Estimated by a model fitted to DFT

crystal & theory & remark & W_sep [J m-2] \\
\hline
hexagonal MgB2(10-10)/cubic ZrO2(111) & estimated r²SCAN+rVV10 & this method failed a lab check: work of separation & 2.37 \\
hexagonal Ti2AlC(0001)/tetragonal BaWO4(101) & estimated r²SCAN+rVV10 & this method failed a lab check: work of separation & 1.47 \\
monoclinic Pt5Se4(001)/monoclinic Pb2O3(100) & estimated r²SCAN+rVV10 & this method failed a lab check: work of separation & 0.65 \\
tetragonal BaSrTi2O6(110) [perovskite (100)]/cubic LiBr(100) & estimated r²SCAN+rVV10 & - & 0.95 \\